Q: What does ML-r2SCAN+rVV10 give for orthorhombic AlTaO4(010)/cubic BaO(100) (remark: this method failed a lab check)?
A: The work per unit area to separate the interface into two free surfaces is 1.6 J m-2.

Q: What does ML-r2SCAN+rVV10 give for R-3m CuRhO2(10-14) on P31c Si3N4(10-10) (remark: this method failed a lab check)?
A: The work per unit area to separate the interface into two free surfaces is 2.7 J m-2.

Q: What does ML-r2SCAN+rVV10 give for rock-salt NdSb(100)/tetragonal CuInS2(101) (remark: this method failed a lab check)?
A: The work per unit area to separate the interface into two free surfaces is 0.8 J m-2.

Task: estimate the ML-r2SCAN+rVV10 result for orthorhombic Pb2OClF(010)/cuprite Cu2O(110) (remark: this method failed a lab check).
Answer: work per unit area to separate the interface into two free surfaces 0.7 J m-2

Task: estimate the ML-r2SCAN+rVV10 result for tetragonal MgF2(110)/tetragonal HgCdTe2(100) [zincblende (110)] (remark: this method failed a lab check).
Answer: work per unit area to separate the interface into two free surfaces 0.3 J m-2

Q: What does ML-r2SCAN+rVV10 give for rhombohedral GeTe(11-20)/fcc Cu(100), coincidence cell 2 (remark: this method failed a lab check)?
A: The work per unit area to separate the interface into two free surfaces is 1.7 J m-2.

Q: What does ML-r2SCAN+rVV10 give for cubic Pd3Sn(100)/cubic C(111), coincidence cell 3 (remark: this method failed a lab check)?
A: The work per unit area to separate the interface into two free surfaces is 4.6 J m-2.

Q: What does ML-r2SCAN+rVV10 give for P42/mnm IrO2(100) on P-6m2 InSe(0001) (remark: this method failed a lab check)?
A: The work per unit area to separate the interface into two free surfaces is 0.4 J m-2.

Q: What does ML-r2SCAN+rVV10 give for monoclinic Ca3V2O8(100)/fcc Au(111) (remark: this method failed a lab check)?
A: The work per unit area to separate the interface into two free surfaces is 0.8 J m-2.

Q: What does ML-r2SCAN+rVV10 give for hexagonal PtSb(10-11)/cubic CdSe(110) (remark: this method failed a lab check)?
A: The work per unit area to separate the interface into two free surfaces is 1.0 J m-2.

Q: What does ML-r2SCAN+rVV10 give for P63/mmc Mg(0001) on P42/mnm MgH2(101) (remark: this method failed a lab check)?
A: The work per unit area to separate the interface into two free surfaces is 0.7 J m-2.

Q: What does ML-r2SCAN+rVV10 give for fcc Pt(100)/β-PbF2(111) (remark: this method failed a lab check)?
A: The work per unit area to separate the interface into two free surfaces is 0.9 J m-2.

Task: estimate the ML-r2SCAN+rVV10 result for hexagonal Mg(10-11)/wolframite InNbO4(010) (remark: this method failed a lab check).
Answer: work per unit area to separate the interface into two free surfaces 1.8 J m-2

Q: What does ML-r2SCAN+rVV10 give for orthorhombic RuAs2(010)/orthorhombic Fe3Al2Si4(001) (remark: this method failed a lab check)?
A: The work per unit area to separate the interface into two free surfaces is 2.6 J m-2.

Q: What does ML-r2SCAN+rVV10 give for F-43m ZnTe(110) on P4/mbm YB4(001) (remark: this method failed a lab check)?
A: The work per unit area to separate the interface into two free surfaces is 1.5 J m-2.

Q: What does ML-r2SCAN+rVV10 give for monoclinic Ni3Sn4(100)/cubic Ti2C(110), coincidence cell 2 (remark: this method failed a lab check)?
A: The work per unit area to separate the interface into two free surfaces is 3.9 J m-2.